Predictions of a model fitted to DFT for materials that may not exist (not calculations).

Calculations on a Ga4SiGe3Te15(2 0 -1) slab (#12) with ML-r2SCAN meta-GGA yield a γ_surf of 0.11 J m⁻².
Calculations on the ZnS/In0.25Ga0.75As0.0625P0.9375 heterojunction, coherently strained to (001)-oriented GaAs with ML-HSE06 + spin-orbit coupling (remark: this method failed a lab check) yield a valence band offset E_v(ZnS) − E_v(In0.25Ga0.75As0.0625P0.9375) of -0.96 eV.
Calculations on amorphous Zr35C26B21Ti18 oxide with ML-r²SCAN+rVV10 (remark: a learned potential made the glass) yield a density (d) of 3.93 g/cm³.
With ML-r2SCAN meta-GGA, we obtain for Ta4TiV6SnC7 (#6) a free-carrier plasma frequency of 2.97 eV.
Calculations on non-crystalline In-Zn-Si-Sn-O (cation ratio In:Zn:Si:Sn = 40:34:21:5) with ML-r²SCAN+rVV10 (remark: a learned potential made the glass) yield a ΔE_f of -2.01 eV atom⁻¹.
Calculations on non-crystalline Nb-Bi-O (cation ratio Nb:Bi = 61:39) with ML-r2SCAN meta-GGA (remark: a learned potential made the glass) yield a static relative permittivity ε_r of 28.0.
With ML-HSE06 with spin-orbit coupling where it matters, averaged at 300 K, over all directions, we obtain for CdGa4As4Te (#160) (carriers: holes) a HSE06 mean hole effective mass m_h* of 0.38 m_0.
Calculations on a Ti5Al3N(10-10) slab (#193) with ML-DFT-LDA yield a γ_surf of 2.17 J m⁻².
With ML-r2SCAN meta-GGA, we obtain for amorphous La50Si45Ti5 oxynitride with 27% N (remark: a learned potential made the glass) a formation energy E_f of -2.83 eV atom⁻¹.
Calculations on FeIr11In36 (#147) with ML-r²SCAN+rVV10 yield a shear modulus G of 41.9 GPa.
With ML-r²SCAN+U, we obtain for Ti2Sn3O10 (#158) (at 300 K) a lattice thermal conductivity κ_pure of isotopically pure material of 4.9 W/m-K.
With ML-r²SCAN+U, we obtain for the (Mn_Te + Te_Mn) defect complex in Ba2MnTeO6 (#225) (charge: 0) a site-exchange energy for two neighboring atoms of 2.86 eV.
With ML-r²SCAN+rVV10, we obtain for BiAlP2 (#156) an isotope-pure κ_ph at room temperature, averaged over directions (BTE, r2SCAN) of 12.4 W/m-K.
Calculations on Au2HfOSe4 (#194) with ML-r²SCAN+rVV10 yield an E_form of -0.77 eV atom⁻¹.
Calculations on K2NaGaSb2 (Ibam) with ML-r2SCAN meta-GGA yield a bulk modulus B_0 of 19.7 GPa.
Calculations on LaYGa (#187) with ML-r2SCAN meta-GGA yield a shear modulus G of 26.8 GPa.
With ML-r2SCAN meta-GGA, we obtain for non-crystalline Sr-Ta-O (cation ratio Sr:Ta = 60:40) (remark: a learned potential made the glass) a predicted band gap (tail states included) of 3.92 eV.
With ML-r²SCAN+rVV10, we obtain for WTeS (#164) an electron band mass of 0.50 m_0.
Calculations on Ca2Co3O8 (P-1) with ML-r²SCAN+U and HSE06 yield an electronic part of the relative permittivity (ε_el) of 5.91.
With ML-r²SCAN+rVV10, we obtain for Sc5Tl6Ga5O24 (#164) an electron band mass of 0.31 m_0.
With ML-r²SCAN with HSE06 band edges, we obtain for CdSe(10-10) contacted by Ta2Co (remark: this method failed a lab check) an n-SBH of -0.18 eV.
Calculations on a neutral Ca vacancy in CaRh3Ge2 (#191) (Ca-rich) with ML-r2SCAN meta-GGA yield an energy of formation of 3.62 eV.
Calculations on C14H13BrIN3O3 (P-1) with ML-HSE06 hybrid DFT yield a predicted electronic band gap of 3.31 eV.
With ML-DD-RSH-CAM, we obtain for a Si-for-As substitution in Mg7ZnSn8As16 (#115) (remark: further charges may be stable) a transition level ε(+1/0) measured from the VBM of 0.07 eV.
Calculations on a LiAl5Ta4O18(1 1 1) slab (#8) with ML-r2SCAN meta-GGA yield a γ_surf of 1.23 J m⁻².
Calculations on NpSe2I2 (C2/m) with ML-r²SCAN+rVV10 yield a m_h* of 5.4 m_0.
Calculations on Ti on Nb's site in GaNbO4 (C2/m) (in the growth that favours it most) with ML-r²SCAN with HSE06 band edges (remark: further charges may be stable) yield a formation energy with the Fermi level at midgap of 0.17 eV.
With ML-r²SCAN+U, we obtain for Cu3(BO3)2 (#82) a m_h* of 6.3 m_0.
With ML-r²SCAN+rVV10, we obtain for amorphous La43Zr33Ti21Sr3 oxide (remark: a learned potential made the glass) a ΔE_f of -3.66 eV atom⁻¹.
Calculations on the (111) surface of Ho2Co2Ga (Immm) with ML-r2SCAN meta-GGA yield a vacuum work function of 3.47 eV.
With ML-r²SCAN+rVV10 with HSE06 band edges, we obtain for P42/mnm FeGa3(001) on I-42m Cu2CdGeSe4(001) a valence band offset E_v(FeGa3) − E_v(Cu2CdGeSe4) of 0.32 eV.
With ML-r²SCAN+rVV10 with HSE06 band edges, we obtain for monolayer WSi2N4 on Ag(100) (remark: this method failed a lab check) an n-SBH of 0.61 eV.